# Values estimated by a neural network

[ML-r2SCAN+rVV10] rhombohedral CaCdTe2 (space group R3m), at 300 K: lattice thermal conductivity κ_l in the absence of isotopic disorder = 1.75 W m-1 K-1
[ML-r2SCAN+rVV10] amorphous Lu74Ca19Fe7 oxide (remark: a learned potential made the glass): ΔE_f = -3.52 eV atom⁻¹